Estimated by a model fitted to DFT

compound; theory; remark; W_sep [J/m^2]
CaMg2Sb2(0001) on top of Ba2NF(01-12); ML-predicted r2SCAN+rVV10; -; 0.71
HoRh(110) on top of Ca2Si(100); ML-predicted r2SCAN+rVV10; this method failed a lab check: work of separation; 1.37